compound  space group  method  valence-band separation Ev1 − Ev2 [eV]
CaIn2O4  Fd-3m, No. 227  ML-r2SCAN  0.002
C7H8Ni2O2  Cc, No. 9  ML-r2SCAN+rVV10  0.003
C7H12I2O3  P-1, No. 2  ML-r2SCAN+rVV10  0.023
CsK4Cl5  Immm  ML-r2SCAN+rVV10  0.003
Cs2ZrW3O12  C2, No. 5  ML-r2SCAN+rVV10  0.021
C4H2N5FrO  P-1  ML-r2SCAN+rVV10  0.013
LiCaRhF6  P-31c, No. 163  ML-r2SCAN  0.000
Li3ScBi2Se6  C2/m, No. 12  ML-r2SCAN  0.558
SrCaGa4Br2Cl14  P-3, No. 147  ML-r2SCAN+rVV10  0.000
CdGaPS  R3m, No. 160  ML-r2SCAN+rVV10  0.000
Cs2RbLuF6  Fm-3m  ML-r2SCAN  0.000
Sr4Ca2Zr21O48  R-3, No. 148  ML-r2SCAN  0.004
Y3ScS6  P21/m, No. 11  ML-r2SCAN  0.406
Cd(BBr4)I  C2/m  ML-r2SCAN+rVV10  0.042
SbSi2S4  P4/nnc, No. 126  ML-r2SCAN+rVV10  0.001
MgCdS2  P3m1, No. 156  ML-r2SCAN+rVV10  0.001
RbTl2Al3F12  R-3m, No. 166  ML-r2SCAN  0.014
C14H11ClSi2O4S  P21, No. 4  ML-r2SCAN+rVV10  0.003
CsSr2Br5  P63cm, No. 185  ML-r2SCAN+rVV10  0.001
H19C15BrO4F  P1, No. 1  ML-r2SCAN+rVV10  0.337
Ba17TiAsO18  P1, No. 1  ML-r2SCAN  0.361
K3La2YZr3O12  Pc, No. 7  ML-r2SCAN  0.000
C10H10N2O4  P21/c  ML-r2SCAN+rVV10  0.001
Sr2AcSbO6  Pc  ML-r2SCAN  0.002